## Hf5Se8 (C2/m, #12)
ML-r2SCAN+rVV10 results
bulk elastic modulus: 65 GPa

## Fe2ZrLaSiP (P4/nmm, #129)
ML-r2SCAN meta-GGA results
shear modulus of elasticity: 58 GPa

## NbC/ZnSe(001) metal-semiconductor junction
ML-r2SCAN meta-GGA results
specific interfacial energy: 0.56 J/m2

## GaZn2H7(010) (P-1, #2)
ML-r2SCAN meta-GGA results
surface energy per unit area: 0.11 J/m2